At the ML-r²SCAN with HSE06's shift level, amorphous Bi59Si25Sr16 oxide (remark: a learned potential made the glass; this method failed a lab check) shows a predicted optical band gap (Tauc) of 3.55 eV. According to ML-r²SCAN with HSE06's shift, non-crystalline Al$_{0.58}$Ta$_{0.22}$La$_{0.2}$O$_{1.72}$ (remark: a learned potential made the glass; this method failed a lab check) has a predicted optical band gap (Tauc) of 5.27 eV. According to ML-r²SCAN with HSE06's shift, non-crystalline Zn$_{0.64}$Sr$_{0.33}$Nb$_{0.03}$O$_{1.045}$ (remark: a learned potential made the glass; this method failed a lab check) has a predicted optical band gap (Tauc) of 2.90 eV. At the ML-r²SCAN with HSE06's shift level, non-crystalline Ge$_{0.27}$Si$_{0.5}$Se$_{0.23}$ (remark: a learned potential made the glass; this method failed a lab check) shows a predicted optical band gap (Tauc) of 1.08 eV. At the ML-r²SCAN with HSE06's shift level, non-crystalline boron strontium zirconium silicon oxynitride (Sr/(B+Sr+Zr+Si) = 0.34, Zr/(B+Sr+Zr+Si) = 0.19, Si/(B+Sr+Zr+Si) = 0.11, N/(N+O) = 0.64) (remark: a learned potential made the glass; this method failed a lab check) shows a predicted optical band gap (Tauc) of 3.44 eV. According to ML-r²SCAN with HSE06's shift, non-crystalline Sb–Te–Se (50 at.% Sb, 30 at.% Te and 20 at.% Se) (remark: a learned potential made the glass; this method failed a lab check) has a predicted optical band gap (Tauc) of 0.60 eV. At the ML-r²SCAN with HSE06's shift level, amorphous Zr52Nb24La16Y8 oxide (remark: a learned potential made the glass; this method failed a lab check) shows a predicted optical band gap (Tauc) of 4.56 eV. At the ML-r²SCAN with HSE06's shift level, amorphous P17Te41Se42 (remark: a learned potential made the glass; this method failed a lab check) shows a predicted optical band gap (Tauc) of 0.85 eV.